Estimates, from a fitted model

For each compound: ML-estimated formation enthalpy [eV/atom]; ML-estimated polycrystalline bulk modulus [GPa]
PdSe1.5Te0.5: -0.28 57
CeO: -3.16 131
Ba5Sr: -0.02 9.5
CdCl6Cs4: -2.08 14.5
Sn3Zn10: 0.00 64
ErO3Y: -3.93 154
BrPd: -0.36 32.1
Pb4Ti5: -0.24 89
CuSSe2Sr2: -1.61 52
O17Rb4W5: -2.29 60
Eu0.96Ni0.04O: -3.10 108
AuCl10Mn3: -1.10 17.4
TaAl1.15Zn1.85: -0.27 137
CaHO3 [Pnma, no. 62]: -1.70 55
GeTa3: -0.24 200
O7SeSrTe2: -1.57 36.4
InCl3 [C2/m]: -1.41 13.5
Ca6ClGe2O3Sm: -2.16 63
As4I3O25Pb3Sb9: -1.35 34.8
Ta1.92Sn0.08N0.86 [P-31m]: -0.85 283
CeSn4Fe: -0.39 76
Al3Ni: -0.41 113
Ca9GdN7: -1.10 84
Ag4Er3KS7: -1.38 62